{"compound": "In₂Pt₂NiZr₃Te", "space_group": "#44", "method": "ML-DFT-r2SCAN", "E_form [eV atom⁻¹]": -0.90}
{"compound": "In₂Zn₃Te₆", "space_group": "#5", "method": "ML-vdW-DF-cx", "E_form [eV atom⁻¹]": -0.35}
{"compound": "LiOInF₂", "space_group": "#5", "method": "ML-r2SCAN+rVV10", "E_form [eV atom⁻¹]": -2.61}
{"compound": "Zn₂CuPt", "space_group": "#123", "method": "ML-r2SCAN+rVV10", "E_form [eV atom⁻¹]": -0.39}
{"compound": "SnPtMn", "space_group": "#62", "method": "ML-DFT-r2SCAN", "E_form [eV atom⁻¹]": -0.48}
{"compound": "Al₃Nb₃C", "space_group": "#1", "method": "ML-DFT-r2SCAN", "E_form [eV atom⁻¹]": -0.44}
{"compound": "LiCa2In6O", "space_group": "R3", "method": "ML-rev-vdW-DF2", "E_form [eV atom⁻¹]": -0.74}
{"compound": "BaNO₃Cl", "space_group": "#62", "method": "ML-PBE0", "E_form [eV atom⁻¹]": -1.54}
{"compound": "Ag2TaNbTe5", "space_group": "P-1", "method": "ML-r2SCAN+rVV10", "E_form [eV atom⁻¹]": -0.29}
{"compound": "WScMgNaO₆", "space_group": "#146", "method": "ML-DFT-HSE06", "E_form [eV atom⁻¹]": -2.66}
{"compound": "VCrSi2", "space_group": "P21/m", "method": "ML-DFT-r2SCAN", "E_form [eV atom⁻¹]": -0.32}
{"compound": "BaTeO2", "space_group": "Pm", "method": "ML-r2SCAN+rVV10", "E_form [eV atom⁻¹]": -2.03}
{"compound": "MgBO2F", "space_group": "P21/c", "method": "ML-DFT-r2SCAN", "E_form [eV atom⁻¹]": -3.05}
{"compound": "Na4Bi3VO8", "space_group": "R-3m", "method": "ML-r2SCAN+U", "E_form [eV atom⁻¹]": -1.70}
{"compound": "Au₄RuCoY₃Si₆", "space_group": "#119", "method": "ML-DFT-r2SCAN", "E_form [eV atom⁻¹]": -0.67}
{"compound": "Rh₅MgY₄", "space_group": "#123", "method": "ML-DFT-r2SCAN", "E_form [eV atom⁻¹]": -0.79}
{"compound": "SiAl₃B₄", "space_group": "#82", "method": "ML-DFT-r2SCAN", "E_form [eV atom⁻¹]": 0.08}
{"compound": "W₂Pt₃Mo₇Co₃I₃", "space_group": "#123", "method": "ML-DFT-r2SCAN", "E_form [eV atom⁻¹]": -0.09}
{"compound": "La2Mg14MnN23", "space_group": "P2/c", "method": "ML-DFT-r2SCAN", "E_form [eV atom⁻¹]": -0.63}
{"compound": "RuLu₃", "space_group": "#62", "method": "ML-DFT-r2SCAN", "E_form [eV atom⁻¹]": -0.38}
{"compound": "RuBi₂K₃O₉", "space_group": "#165", "method": "ML-DFT-r2SCAN", "E_form [eV atom⁻¹]": -1.30}
{"compound": "Sn₂ZrHf₇Ge₁₆O₅₁", "space_group": "#12", "method": "ML-B3LYP", "E_form [eV atom⁻¹]": -2.32}
{"compound": "Hf₂NdCN₂", "space_group": "#129", "method": "ML-DFT-r2SCAN", "E_form [eV atom⁻¹]": -1.55}
{"compound": "PbIn₂Y₄O₁₃", "space_group": "#63", "method": "ML-r2SCANh", "E_form [eV atom⁻¹]": -2.49}